formula	theory	remark	work per unit area to separate the interface into two free surfaces [J m⁻²]
P63/mmc Sc2O2S(0001) on P-1 HfZrO4(110) [baddeleyite (110)]	ML-r2SCAN+rVV10	this method failed a lab check	1.61
Fm-3m Ir2P(111) on a P21/c HfO2(11-1) substrate	ML-r2SCAN+rVV10	this method failed a lab check	1.29
I4/mmm MoSi2(110) on a Pmmn RuB2(100) substrate	ML-r2SCAN+rVV10	this method failed a lab check	3.69
P42/mnm TaO2(100) on a Pnma Ir3Si4(100) substrate	ML-r2SCAN+rVV10	this method failed a lab check	1.73